Rough figures, taken from calculations and perturbed at random.

The value we adopt for the approximate r²SCAN ΔE_seg (In0.25Ga0.75As bulk → interface) of interstitial Cu at the In0.25Ga0.75As/GaAs(001) interface (0.78 x 10^14 cm^-2) is 0.07 eV.
The approximate HSE prediction for the metastable transition level ε(0/−) measured down from the CBM of the F_{i}–Ge_{Si} pair in diamond cubic Si (Fd-3m) is about 0.76 eV.
When MoTe2 on WSi2N4 (remark: this method failed a lab check: barrier for holes) is treated with approximate r2SCAN+rVV10 with HSE06 band edges, the ΔEv (WSi2N4 relative to MoTe2) is about -1.08 eV.
If you need the solute energy difference (germanium interior minus silicon interior) for Br as an interstitial at the interface of Ge on Si(111) (1.95×10¹⁴ per cm²) (remark: another sort of site lies lower), approximate r²SCAN gives about -0.5 eV.
The highest saddle-point energy for solute jumps that approximate HSE assigns to Vac_{Zn}-mediated Si_{Zn} diffusion in ZnTe (F-43m, zinc-blende, neutral) is 1.96 eV.
The association energy (energy released on pairing) for neutral pair from neutral constituents for the Si_{N}–Si_{N} pair in β-Si3N4, according to approximate HSE, is about 5.0 eV.
Modelling Cmcm SnSe(010) on I-42d MgGeAs2(001) with approximate r2SCAN+rVV10 with HSE06 band edges, one finds that the ΔEc (SnSe relative to MgGeAs2) is about -1.1 eV.
With approximate r2SCAN with HSE06 band edges, the hole barrier height for the Hf/InAlP2(110) interface (remark: this method failed a lab check: a barrier's change between two contacts on one III–V crystal; this method failed a lab check: a barrier's change between two nitrides or other such compounds on Si or Ge) is 1.5 eV.
Our approximate r²SCAN estimate of the metastable transition level ε(4+/3+) measured from the VBM for the N_{O}–Li_{Zn} pair in wurtzite ZnO (P6_3mc) (remark: the host may rearrange around Li_Zn–N_O(+4)) is about -0.1 eV.
For the site energy w.r.t. the main interface site (substitutional, 1st Si atomic layer) for substitutional Mg on the Si site at the GaP/Si(001) interface (1.69 x 10^14 cm^-2), the approximate r²SCAN value is -0.03 eV.
With the approximate r2SCAN with HSE06 band edges functional, the hole barrier height for the Ta/BP(110) interface (remark: this method failed a lab check: a barrier's change between two contacts on one III–V crystal; this method failed a lab check: a barrier's change between two nitrides or other such compounds on Si or Ge) works out to 0.65 eV.
Result for indium replacing germanium or silicon at the interface of Si0.5Ge0.5 grown on (001)-oriented germanium (1.55 x 10^14 cm^-2) (remark: the alloy is an ordered stand-in), approximate r²SCAN level, dopant energy difference (Si0.5Ge0.5 interior minus Ge interior): 0.25 eV.
We consider the H_{i}–N_{O} pair in alpha-Al2O3, for which the approximate HSE metastable transition level ε(−/2−) measured down from the CBM is 2.74 eV.
System: the Si_{Al}–Si_{Al} pair in zinc-blende AlAs; functional: approximate HSE; association energy (energy released on pairing) for neutral pair from neutral constituents: 0.03 eV.
Property: dopant energy in bulk Al0.25Ga0.75N relative to bulk GaN; system: substitutional O on the N site at the Al0.25Ga0.75N/GaN(0001) interface (2.85 x 10^14 cm^-2); approximate r²SCAN value: -0.02 eV.
